{"compound": "CrIrSi2", "space_group": "Pm-3m", "method": "ML-DFT-r2SCAN", "bulk modulus B_0 [GPa]": 243}
{"compound": "InNaPd3Sn", "space_group": "P3m1", "method": "ML-DFT-r2SCAN", "bulk modulus B_0 [GPa]": 81}
{"compound": "CuLaPd2S4", "space_group": "R3", "method": "ML-DFT (LDA)", "bulk modulus B_0 [GPa]": 103}
{"compound": "LiO4ScSr2", "space_group": "P4/mmm", "method": "ML-r²SCAN+rVV10", "bulk modulus B_0 [GPa]": 109}